Output of a DFT surrogate for real and hypothetical materials (not first-principles results).

Calculations on Ti5HfK4O14 [Cmce] with ML-HSE06 yield a static ε_r of 15.4. Calculations on a dilute Ag impurity in Ru (elemental ruthenium) [P6_3/mmc] with ML-r²SCAN yield a ΔH_sol (elemental solute reference) of 2.03 eV. Calculations on a V(Cu) (q = 0) center in Co3CuLa [I4mm] (Cu-rich chemical potentials) with ML-r²SCAN yield a formation enthalpy of 0.80 eV. Calculations on P4/mmm TiAl(110) on C2/c Ta2O5(100) with ML-r²SCAN+rVV10 with HSE06 band edges (remark: this method failed a lab check) yield an n-SBH of 0.53 eV. With ML-r²SCAN+rVV10, we obtain for a film of CeO2(110) on Rb2PtC2(10-10) (remark: this method failed a lab check) an interface separation energy of 0.67 J/m2. With ML-r²SCAN+rVV10 with HSE06 band edges, we obtain for NbIr3(100) on a ZnGeAs2(110) substrate (remark: this method failed a lab check) an n-SBH of 0.48 eV. Calculations on an I(S) center in ordered ZnSe0.25S0.75 [P-43m] with ML-HSE06 (remark: further charges may be stable) yield an ε(+1/0) − E_v of 3.00 eV. Calculations on the SrxPb1−xHfO3 (x = 0.5)/PbZrxTi1−xO3 (x = 0.5) heterojunction on a (001) Ba0.5Sr0.5ZrO3 substrate with an ML model of a dielectric-dependent hybrid + spin-orbit coupling (remark: this method failed a lab check) yield a conduction band offset (PbZr0.5Ti0.5O3 relative to Sr0.5Pb0.5HfO3) of -1.03 eV. With ML-r²SCAN, we obtain for Ba2GeSb2 [P2_1/c] a K_0 of 31.9 GPa. Calculations on PbLiPO4 [P2_1/m] with ML-r²SCAN+rVV10 yield a hole mass of 2.16 m₀. With ML-HSE06 + spin-orbit coupling, we obtain for the AlAs1−xPx (x = 0.9375)/GaAs1−xPx (x = 0.8125) heterojunction on a (110) GaP substrate (remark: this method failed a lab check) a conduction band offset (GaAs0.1875P0.8125 relative to AlAs0.0625P0.9375) of 0.58 eV. Calculations on a H(i) center in YTaO4 (yttrium orthotantalate) [C2/c] with an ML model of the study of a defect (r²SCAN, against HSE06's band edges) (remark: further charges may be stable) yield a ΔH_f of the defect at E_F = E_VBM + E_g/2 in its most favorable growth limit of 0.99 eV. Calculations on Ce3Ca2O8 [P1] with ML-r²SCAN yield a shear modulus of 50 GPa. With ML-r²SCAN, we obtain for ScLaTeO6 [P312] a hole mass of 4.5 m₀. Calculations on Ba2CdTeO6 [P213] with ML-r²SCAN yield a shear modulus of 45.2 GPa. Calculations on the β-(InxGa1−x)2O3 (x = 0.25)/β-AlGaO3 heterojunction on a (010) β-Al1.5In0.5O3 substrate with an ML model of a dielectric-dependent hybrid + spin-orbit coupling (remark: this method failed a lab check) yield a conduction band offset (β-AlGaO3 relative to β-In0.5Ga1.5O3) of 1.61 eV. With ML-r²SCAN+rVV10 with HSE06 band edges, we obtain for the ZrSe2(0001)/Bi2O2Se(103) interface a valence band offset (ZrSe2 relative to Bi2O2Se) of -0.17 eV. With ML-r²SCAN+rVV10, we obtain for the Sr(001)/ZrSi(111) interface (remark: this method failed a lab check) a work of interfacial separation per unit area of 1.45 J/m2. With ML-HSE06, we obtain for CuPd2Sb [P2_1/c] an estimated energy gap of 0.00 eV. Calculations on the (001) facet of RhNi2Ca4C5 [C2/m] with ML-r²SCAN yield a work function Φ of 2.07 eV. With ML-r²SCAN+rVV10, we obtain for W(110) on Nb2C(01−12) (anti-CdI2 structure) (remark: this method failed a lab check) a work of interfacial separation per unit area of 4.27 J/m2. With ML-r²SCAN0, we obtain for MoMn7Sn8F48 [Fmmm] an enthalpy of formation of -2.82 eV per atom. With ML-r²SCAN with HSE06 band edges, we obtain for a V(Ga) center in GaBiN2 [I-42d] (remark: further charges may be stable) an ε(+1/0) − E_v of 0.98 eV. With ML-r²SCAN+rVV10, we obtain for a film of Cu(100) on Cs2S(001) (remark: this method failed a lab check) an interface separation energy of 0.63 J/m2. With ML-r²SCAN, we obtain for Ca2Ge3O8 [C2/m] an electronic contribution to the dielectric constant of 3.42. Calculations on the (10-12) surface of BaMgO2 [P3121] (from the bulk band edges) with ML-HSE06 yield an ionization energy of 5.16 eV. With ML-HSE06 + spin-orbit coupling, we obtain for Zn0.25Cd0.75Se/GaSb on GaSb(001) (remark: this method failed a lab check) a valence band offset (Zn0.25Cd0.75Se relative to GaSb) of -1.37 eV. With an ML model of the study of a defect (r²SCAN, against HSE06's band edges, with one trapped carrier's self-interaction removed), we obtain for a Sb(Sn) center in La2Sn2O7 (lanthanum stannate) [P2_1/m] (remark: further charges may be stable) a ΔH_f of the defect at E_F = E_VBM + E_g/2 in its most favorable growth limit of -0.56 eV. With ML-r²SCAN, we obtain for the (10-1) facet of AgGa6NaGeS8 [P2_1] an ionization energy of 5.38 eV. Calculations on the Zn(0001)/NaCl(110) interface with ML-r²SCAN+rVV10 with HSE06 band edges yield an n-SBH of 2.83 eV. Calculations on Rb2Pt3US6 [Fmmm] with ML-r²SCAN yield an enthalpy of formation of -1.14 eV per atom. Calculations on a solid solution of lanthanum in nickel at a temperature of 600 K with ML-r²SCAN yield an intergranular segregation free energy of -2.20 eV.